BaZrO3(110)/WS2(0001) junction by ML-r2SCAN+rVV10 with HSE06 band edges -> VBM of BaZrO3 relative to WS2 -1.68 eV
RbTbSe2(10-14)/MgRh2O4(111) junction by ML-r2SCAN+rVV10 with HSE06 band edges (remark: 4f levels left out) -> VBM of RbTbSe2 relative to MgRh2O4 0.61 eV
SiGe(110)/cubic C(111) junction by ML-r2SCAN+rVV10 with HSE06 band edges -> VBM of SiGe relative to C 0.88 eV
BaO(100)/tetragonal HfO2(100) junction, lattice match 2 by ML-r2SCAN+rVV10 with HSE06 band edges -> VBM of BaO relative to HfO2 0.95 eV
Fm-3m CaS(100) on Fmmm Rb2P3(011) by ML-r2SCAN+rVV10 with HSE06 band edges -> VBM of CaS relative to Rb2P3 -1.78 eV
Li2O(111)/TeO3(10-11) junction by ML-r2SCAN+rVV10 with HSE06 band edges -> VBM of Li2O relative to TeO3 1.85 eV
ThNiSn(110)/BiOI(001) junction by ML-r2SCAN+rVV10 with HSE06 band edges -> VBM of ThNiSn relative to BiOI 2.44 eV
ZnAl2Te4(100)/WS2(0001) junction, lattice match 2 by ML-r2SCAN+rVV10 with HSE06 band edges -> VBM of ZnAl2Te4 relative to WS2 -0.89 eV
P-3m1 Tm2O2S(0001) on Fd-3m Si(111), fit 2 by ML-r2SCAN+rVV10 with HSE06 band edges (remark: 4f levels left out) -> VBM of Tm2O2S relative to Si -2.55 eV
Cu3VS4(100)/BaTe(100) junction by ML-r2SCAN+rVV10 with HSE06 band edges -> VBM of Cu3VS4 relative to BaTe -0.75 eV
Ac2O3(0001)/rhombohedral LaAlO3(11-20) junction by ML-r2SCAN+rVV10 with HSE06 band edges -> VBM of Ac2O3 relative to LaAlO3 0.58 eV
Pb2O3(10-2)/InGaZnO4(11-20) junction by ML-r2SCAN+rVV10 with HSE06 band edges -> VBM of Pb2O3 relative to InGaZnO4 0.38 eV
R-3m GaGeTe(0001) on P4mm BaTiO3(110) by ML-r2SCAN+rVV10 with HSE06 band edges -> VBM of GaGeTe relative to BaTiO3 2.34 eV
BeAl2O4(101)/Sr3Ti2O7(001) junction by ML-r2SCAN+rVV10 with HSE06 band edges -> VBM of BeAl2O4 relative to Sr3Ti2O7 -1.13 eV
ZnGeP2(110)/Al4C3(0001) junction by ML-r2SCAN+rVV10 with HSE06 band edges -> VBM of ZnGeP2 relative to Al4C3 -0.09 eV
NaF(100)/BeF2(10-10) junction by ML-r2SCAN+rVV10 with HSE06 band edges -> VBM of NaF relative to BeF2 1.76 eV